Estimates, from a fitted model

# ML-estimated bulk modulus K [GPa]; ML-estimated average atomic volume [Å³]; ML-estimated formation enthalpy per atom [eV/at.]
Ca0.97Sr0.03CO3 = 70 11.89 -2.53
barium rhodium fluoride BaRh2F8 = 48 13.53 -2.47
Bi0.41InSe0.59 = 40 27.9 -0.35
tantalum molybdenum nickel phosphide Ta4.85Mo0.15Ni4P4 = 240 13.27 -0.78
Sr2CoO2Cu2Si2 = 90 15.99 -1.26
iron osmium phosphide FeOs4P12 = 190 14.55 -0.54
Mn2W3Se8 = 47 21.0 -0.65
intermetallic Ag0.76Cr2.24 = 140 13.83 0.24